| formula | symmetry | method | formation energy [eV/atom] |
|---|---|---|---|
| ErWO4Br | R3 | ML-r²SCAN+U | -2.73 |
| K3Rb2UO6 | C2/m | ML-r2SCAN meta-GGA | -2.27 |
| Ti8IrGa3 | P4/mmm | ML-r2SCAN meta-GGA | -0.46 |
| CsRbCO3 | C2/c | ML-r2SCAN meta-GGA | -1.88 |
| Na3MgFe3O7 | P1 | ML-r²SCAN+U | -1.93 |
| ScMoSbO6 | Pna2_1 | ML-r2SCAN meta-GGA | -2.39 |
| Ca3AsO6 | R-3 | ML-r2SCAN meta-GGA | -2.44 |
| Ba2SrFeCo2Te9 | Pnma | ML-r2SCAN meta-GGA | -0.84 |
| Sr2YMg6Zn2RhAu3 | I4mm | ML-r2SCAN meta-GGA | -0.48 |
| RbV(SO4)2 | P2_1/c | ML-r²SCAN+U | -1.99 |
| Zr2N2O | C2/c | ML-r²SCAN+rVV10 | -2.41 |
| As3Sb2Te2 | C2/m | ML-r²SCAN+rVV10 | 0.03 |